Surrogate-model predictions

* monoclinic ZrO₂, germanium-tungsten pair (Ge_Zr–W_Zr): ML-predicted HSE06 (remark: shallow levels aren't counted) trap depth E_c − E_t (+1/+2) 2.07 eV
* InGaZnO₄ (P2/m), magnesium-sodium pair (Mg_Ga–Na_In), alloy with ordered site occupancy: ML-estimated HSE06 (remark: shallow levels aren't counted) trap level E_t − E_v (-1/0) 0.7 eV
* monoclinic HfO₂ (P2₁/c), nitrogen-chromium pair (N_O–Crᵢ): ML-estimated HSE06 (remark: shallow levels aren't counted) trap level E_t − E_v (+7/+8) 0.35 eV
* θ-Al₂O₃ (C2/m), cadmium-magnesium pair (Cd_Al–Mg_Al): ML-HSE06 binding energy (positive if bound) for Cd_Al⁺¹ + Mg_Al⁰ → (Cd_Al–Mg_Al)⁺¹ 0.36 eV
* wurtzite GaN (P63mc), F on N's site next to interstitial Fe: ML-predicted HSE06 binding energy (positive if bound) for F_N⁰ + Feᵢ⁰ → (F_N–Feᵢ)⁰ 0.89 eV
* wurtzite ZnO (P63mc), Al on Zn's site next to interstitial Mn: surrogate HSE06 (remark: shallow levels aren't counted) trap depth E_c − E_t (+3/+4) 2.35 eV
* 4H-SiC, silver-gallium pair (Ag_C–Ga_Si): estimated HSE06 binding energy (positive if bound) for neutral pair from neutral constituents 1.86 eV
* AlN, calcium-indium pair (Ca_Al–In_Al): ML-predicted HSE06 (remark: shallow levels aren't counted) trap level E_t − E_v (-1/0) 1.08 eV
* BN (P6₃/mmc), palladium diffusing interstitially, hexagonal, charge state +2: ML-r2SCAN migration barrier 0.42 eV
* β-Si3N4 (P63/m), Li on Si's site next to Mg on Si's site: estimated HSE06 binding energy (positive if bound) for Li_Si⁰ + Mg_Si⁻¹ → (Li_Si–Mg_Si)⁻¹ 1.21 eV
* quartz (SiO₂) (P3₂21), boron-hafnium pair (B_Si–Hf_Si): ML-predicted HSE06 binding energy (positive if bound) for neutral pair from neutral constituents 0.52 eV
* anatase (TiO₂), lanthanum-vacancy pair (La_Ti–V_Ti): estimated HSE06 binding energy (positive if bound) for La_Ti⁰ + V_Ti⁰ → (La_Ti–V_Ti)⁰ 1.04 eV
* cubic Sc2O3 (Ia-3), F on O's site next to Sn on Sc's site: ML-HSE06 binding energy (positive if bound) for neutral pair from neutral constituents 2.21 eV
* 2H-WSe₂, chlorine-manganese pair (Clᵢ–Mnᵢ): ML-estimated HSE06 binding energy (positive if bound) for Clᵢ⁺¹ + Mnᵢ⁺² → (Clᵢ–Mnᵢ)⁺³ -0.29 eV
* GaP, cadmium-chlorine pair (Cd_Ga–Clᵢ): surrogate HSE06 binding energy (positive if bound) for neutral pair from neutral constituents 1.71 eV
* diamond cubic Si (Fd-3m), Hf on Si's site next to Te on Si's site: ML-HSE06 binding energy (positive if bound) for Fermi energy at the conduction band edge 0.62 eV
* hexagonal La₂O₃ (P3̄m1), silicon-tantalum pair (Si_La–Ta_La): ML-estimated HSE06 binding energy (positive if bound) for Si_La⁺¹ + Ta_La⁰ → (Si_La–Ta_La)⁺¹ 0.55 eV
* BeO (P63mc), vanadium migration by the interstitial mechanism, wurtzite, charge +2: ML-estimated r2SCAN migration barrier 1.99 eV
* molybdenite (MoS₂) (P6₃/mmc), indium-silicon pair (In_Mo–Si_S): ML-HSE06 binding energy (positive if bound) for In_Mo⁻¹ + Si_S⁰ + h⁺ → (In_Mo–Si_S)⁰ 0.72 eV
* beta-Ga₂O₃, indium-lanthanum pair (In_Ga–La_Ga): estimated HSE06 binding energy (positive if bound) for In_Ga⁰ + La_Ga⁺¹ → (In_Ga–La_Ga)⁺¹ 0.01 eV
* ordered Hf₀.₅Zr₀.₅O₂ (Pc), carbon-potassium pair (C_O–Kᵢ), alloy with ordered site occupancy: estimated HSE06 (remark: shallow levels aren't counted) trap depth E_c − E_t (+3/+5) 2.85 eV
* rutile GeO2 (P42/mnm), Zr on Ge's site next to interstitial Co: ML-predicted HSE06 binding energy (positive if bound) for Fermi energy at mid-gap 0.18 eV
* InP, barium-vacancy pair (Ba_In–V_In): surrogate HSE06 binding energy (positive if bound) for Fermi energy at the valence band edge 1.75 eV
* C (Fd-3m), Ag on C's site next to Si on C's site: ML-estimated HSE06 (remark: shallow levels aren't counted) trap level E_t − E_v (-3/-2) 5.22 eV